Values estimated by a neural network for materials that may not exist.

BiHfPO6 [P-31c, #163] was studied in ML-DFT-r2SCAN, where its valence-band hole effective mass equals 0.6 m0. Within ML-r2SCAN+rVV10 with HSE06 band edges, trigonal IrGe4(0001) deposited on tetragonal Ca4Bi2O(001) (remark: this method failed a lab check) is found to have an electron Schottky barrier of 0.8 eV. Within ML-r2SCAN+U, Gd2V2O7 [P-1, #2] is found to have a valence-band hole effective mass of 8 m0. Within ML-r2SCAN with HSE06 band edges, the Li_Zn defect in Na2Li4Zn3Sn3O12 [P-1, #2] (in the growth that favours it most) (remark: further charges may be stable) is found to have a defect formation energy with EF halfway between the VBM and CBM of 0.6 eV. RbPaWO6 [Imma, #74] was studied in ML-DFT-r2SCAN, where its valence-band hole effective mass equals 2.3 m0. Within ML-DFT-r2SCAN, the (10-17) surface plane of La2AsS [R-3m, #166] is found to have a work function φ of 2.7 eV. The Pd_Be defect in BeAlSbTe [R3m, #160] was studied in an ML model of the study of a defect (r2SCAN+rVV10, against HSE06's band edges) (remark: further charges may be stable), where its defect formation energy for a midgap Fermi level, minimized over the allowed atomic chemical potentials equals 1.7 eV. a gallium selenide (0001) (P6_3/mmc)/cubic aluminum phosphide (110) stack was studied in ML-r2SCAN+rVV10 with HSE06 band edges, where its valence band offset ΔEv (positive if lower in AlP) equals 0.7 eV. Ag2AlCuIn4 [Amm2, #38] was studied in ML-DFT-r2SCAN, where its rigidity modulus equals 20 GPa. the In0.5Al0.5As0.625Sb0.375/In0.8125Al0.1875As0.9375Sb0.0625 interface on AlAs0.5Sb0.5(001) was studied in ML-HSE06 with spin–orbit coupling (remark: this method failed a lab check), where its conduction band offset ΔEc (positive if lower in In0.5Al0.5As0.625Sb0.375) equals -0.6 eV. The (112) surface of Fe2GaIn4Ge [C2/m] was studied in ML-DFT-PBEsol, where its work function φ equals 4.2 eV. Within ML-DFT-r2SCAN, the (010) surface plane of Al2NiGa3 [Cm, #8] is found to have a work function φ of 4.5 eV. Within ML-r2SCAN+rVV10, a hexagonal magnesium(0001)/titanium dioxide (101) (P4_2/mnm) junction (remark: this method failed a lab check) is found to have a work of separation of 1.4 J/m^2. FrCrN2 [Fd-3m] was studied in ML-vdW-DF-cx, where its predicted electronic band gap equals 0.0 eV. Within ML-DFT-r2SCAN, HfZr9Co3Sb4Pd4 [P1, #1] is found to have a rigidity modulus of 55 GPa. Within ML-r2SCAN+rVV10, a-Ga0.36Sn0.34Zn0.3O1.52 (remark: a learned potential made the glass) is found to have an energy of formation ΔEf of -1.8 eV/atom.